# ML estimates for materials that may not exist (not calculations)

When two-layer Zn₂Al₂S₅ is calculated with ML-r2SCAN+rVV10 (remark: this method failed a lab check), the W_sep is 0.412 J m⁻².
We ran ML-r2SCAN+rVV10 on two-layer HfZrS₆ (remark: this method failed a lab check) and found that its W_sep is 0.325 J m⁻².
We ran ML-r2SCAN+rVV10 on two-layer V₂GaS₄ (remark: this method failed a lab check) and found that its W_sep is 0.335 J m⁻².
We ran ML-r2SCAN+rVV10 on two-layer Sb₂SeS₂ (remark: this method failed a lab check) and found that its W_sep is 0.287 J m⁻².